Calculated results with some random noise added

{"formula": "wurtzite GaN", "case": "Fe-on-Ga substitution next to one F atom in place of a host N atom", "xc": "approximate HSE06", "binding energy for E_F pinned at the valence band's top [eV]": -0.09}
{"formula": "monoclinic HfO2", "case": "Sr_Hf-H_i pair", "xc": "approximate HSE06", "complex binding energy for total charge -1 [eV]": 0.64}
{"formula": "4H-SiC", "case": "nearest-neighbour pair of the F_i defect and the V_Si defect", "xc": "approximate HSE06", "remark": "v_Si–F_i can rearrange into a lower defect; v_Si can rearrange into a lower defect", "charge-conserving binding energy for v_Si(-1) + F_i(-1) → v_Si–F_i(-2) [eV]": 2.19}